Estimated by a model fitted to DFT

the TbHg (110)/copper tantalum sulfide (110) interface was studied in ML-estimated r²SCAN+rVV10 (remark: this method failed a lab check: work of separation), where its work of interfacial separation equals 1.9 J/m².
Within ML-estimated r²SCAN+rVV10, P6/mmm YB2(11-20) on I4/m Ba2CaWO6(110) (remark: this method failed a lab check: work of separation) is found to have a work of interfacial separation of 1.7 J/m².
the BaNbO3 (110)/scandium trialuminide (110) interface was studied in ML-estimated r²SCAN+rVV10, where its work of interfacial separation equals 2.18 J/m².
Pm-3m Ni3Si(111) on Pnnm PtGe2(110) was studied in ML-estimated r²SCAN+rVV10, where its work of interfacial separation equals 2.52 J/m².
Within ML-estimated r²SCAN+rVV10, the Ru2B3 (10-12)/HfIr3 (100) interface is found to have a work of interfacial separation of 5.57 J/m².
Within ML-estimated r²SCAN+rVV10, potassium (110) deposited on lanthanum scandate (001) (orthorhombic perovskite type) (remark: this method failed a lab check: a work of adhesion's change between two substrates) is found to have a work of separation (WoS) of 0.46 J/m².
I4/mcm Pt3Ge(101) on P42/mnm MgF2(101) was studied in ML-estimated r²SCAN+rVV10 (remark: this method failed a lab check: work of separation), where its work of interfacial separation equals 0.6 J/m².
Within ML-estimated r²SCAN+rVV10, the lanthanum indate (100)/AlGaAs2 (112) [zincblende (110)] interface is found to have a work of interfacial separation of 1.61 J/m².
Within ML-estimated r²SCAN+rVV10, the TbMg (100)/strontium hydride chloride (001) interface (remark: this method failed a lab check: work of separation) is found to have a work of interfacial separation of 0.51 J/m².
Within ML-estimated r²SCAN+rVV10, the ruthenium (0001)/chromia (0001) interface (remark: this method failed a lab check: work of separation) is found to have a work of interfacial separation of 1.82 J/m².
Within ML-estimated r²SCAN+rVV10, Pm-3m VTc(111) on Fddd TiGe2(010) is found to have a work of interfacial separation of 4.21 J/m².
Within ML-estimated r²SCAN+rVV10, P63/mmc Hf(0001) on Pm-3n Nb3Te(100) is found to have a work of interfacial separation of 4 J/m².